Surrogate-model predictions

Q: What does surrogate r2SCAN+rVV10 give for hexagonal Ta4AlC3 (0001)/tetragonal Zr3Ge (100)?
A: The ideal work of separation is 3.8 J m-2.

Q: What does surrogate r2SCAN+rVV10 give for cubic La2Sn2O7 (100)/monoclinic InNbO4 (110)?
A: The ideal work of separation is 1.3 J m-2.

Q: What does surrogate r2SCAN+rVV10 give for cubic SrHg (110)/hexagonal MoS2 (0001) (remark: this method failed a lab check: work of separation)?
A: The ideal work of separation is 1 J m-2.

Task: estimate the surrogate r2SCAN+rVV10 result for hexagonal MgB2 (10-11)/orthorhombic BaGeO3 (001) (remark: this method failed a lab check: work of separation).
Answer: ideal work of separation 1 J m-2

Task: estimate the surrogate r2SCAN+rVV10 result for hexagonal CaAgAs (10-10)/tetragonal LuVO4 (100).
Answer: ideal work of separation 0.8 J m-2

Task: estimate the surrogate r2SCAN+rVV10 result for I4/mmm NbGa3(001) on Cmcm CaAg(111).
Answer: ideal work of separation 1.8 J m-2

Q: What does surrogate r2SCAN+rVV10 give for Im-3m W(100) on P63/mmc Ru2B3(10-10)?
A: The ideal work of separation is 5.8 J m-2.

Q: What does surrogate r2SCAN+rVV10 give for orthorhombic BaPd (010)/tetragonal NbP (101)?
A: The ideal work of separation is 2 J m-2.

Task: estimate the surrogate r2SCAN+rVV10 result for monoclinic ZrTe3 (001)/cubic ScSe (100).
Answer: ideal work of separation 1 J m-2

Task: estimate the surrogate r2SCAN+rVV10 result for cubic ScAs (100)/tetragonal ZnAl2Se4 (001) (remark: this method failed a lab check: work of separation).
Answer: ideal work of separation 1.2 J m-2

Task: estimate the surrogate r2SCAN+rVV10 result for an Ag (111)/spinel-type ZnGa2O4 (001) stack (remark: this method failed a lab check: a work of adhesion's change between two substrates).
Answer: ideal work of separation 1.1 J m-2

Q: What does surrogate r2SCAN+rVV10 give for Fd-3m Gd2Ti2O7(110) on F-43m CdS(110)?
A: The ideal work of separation is 0.6 J m-2.

Task: estimate the surrogate r2SCAN+rVV10 result for hexagonal LaGa2 (0001)/hexagonal Dy (0001).
Answer: ideal work of separation 2.7 J m-2

Q: What does surrogate r2SCAN+rVV10 give for cubic Mo (110)/tetragonal Mo2N (001)?
A: The ideal work of separation is 4.2 J m-2.

Q: What does surrogate r2SCAN+rVV10 give for a Ca (001)/molybdenum disilicide-type WSi2 (101) stack (remark: this method has passed no lab check, and failed one on pairs that react)?
A: The ideal work of separation is 2.3 J m-2.

Task: estimate the surrogate r2SCAN+rVV10 result for tetragonal HfO2 (001)/cubic RbCaF3 (110).
Answer: ideal work of separation 1.3 J m-2

Q: What does surrogate r2SCAN+rVV10 give for P42/n Zr3Si(110) on F-43m AlAs(110) (remark: this method failed a lab check: work of separation)?
A: The ideal work of separation is 2.6 J m-2.

Task: estimate the surrogate r2SCAN+rVV10 result for cubic Cu3Au (110)/cubic Bi4Ge3O12 (110) (remark: this method failed a lab check: work of separation).
Answer: ideal work of separation 1.4 J m-2

Q: What does surrogate r2SCAN+rVV10 give for R-3m CsICl2(10-11) on Pn-3m Cu2O(110)?
A: The ideal work of separation is 1.2 J m-2.

Task: estimate the surrogate r2SCAN+rVV10 result for cubic SrPd2 (111)/trigonal Hf2N2S (0001) (remark: this method failed a lab check: work of separation).
Answer: ideal work of separation 1.6 J m-2

Q: What does surrogate r2SCAN+rVV10 give for P4/nmm PbBrF(001) on F-43m CdTe(100)?
A: The ideal work of separation is 0.2 J m-2.

Q: What does surrogate r2SCAN+rVV10 give for a Bi (0001)/GeO2 (100) (rutile type) stack (remark: this method failed a lab check: a work of adhesion's change between two substrates)?
A: The ideal work of separation is 0.3 J m-2.

Q: What does surrogate r2SCAN+rVV10 give for P63/mmc TiSe(10-10) on Fm-3m RbCl(110) (remark: this method failed a lab check: work of separation)?
A: The ideal work of separation is 0.3 J m-2.

Task: estimate the surrogate r2SCAN+rVV10 result for orthorhombic Ca3AsN (100)/cubic KZnF3 (110).
Answer: ideal work of separation 0.7 J m-2

Q: What does surrogate r2SCAN+rVV10 give for R-3m MoB2(10-14) on Pm-3n V3Si(110)?
A: The ideal work of separation is 5 J m-2.

Q: What does surrogate r2SCAN+rVV10 give for P-3m1 Sc2C(0001) on P63/mcm Y5Si3(10-10)?
A: The ideal work of separation is 2.6 J m-2.

Q: What does surrogate r2SCAN+rVV10 give for hexagonal Co (0001)/tetragonal Nb21S8 (110)?
A: The ideal work of separation is 4 J m-2.

Task: estimate the surrogate r2SCAN+rVV10 result for cubic ZrRu (110)/orthorhombic RuSb2 (110) (remark: this method failed a lab check: work of separation).
Answer: ideal work of separation 3 J m-2

Q: What does surrogate r2SCAN+rVV10 give for P4/mmm TiAl(101) on P21/m PbTi3O7(001) (remark: this method failed a lab check: work of separation)?
A: The ideal work of separation is 2.1 J m-2.

Q: What does surrogate r2SCAN+rVV10 give for orthorhombic HfGe2 (010)/cubic YZn (110)?
A: The ideal work of separation is 2.8 J m-2.

Q: What does surrogate r2SCAN+rVV10 give for cubic PdCu3 (111)/rhombohedral Sb2Te3 (0001) (remark: this method failed a lab check: work of separation)?
A: The ideal work of separation is 1.2 J m-2.

Q: What does surrogate r2SCAN+rVV10 give for a CoAl (110)/FeB-type TiSi (001) stack (remark: this method has passed no lab check, and failed one on pairs that react)?
A: The ideal work of separation is 3.1 J m-2.